A fitted model's guesses for known or invented materials (not first-principles results)

Hf8 Nb1 Sb4 Ti1 Zn2 (space group #121) by ML-r2SCAN meta-GGA → formation energy -0.46 eV/atom
BaNiAlTaO6 (space group F-43m) by ML-r2SCAN, quasi-harmonic to first order → mean linear thermal expansion at 300 K by r2SCAN 8.3 10⁻⁶/K
Ge(110)–AuSn interface by ML-r2SCAN meta-GGA → interface energy 0.63 J/m²
amorphous Si27Sn16Te44P13 by ML-r2SCAN meta-GGA (remark: a learned potential made the glass) → static dielectric constant 21.8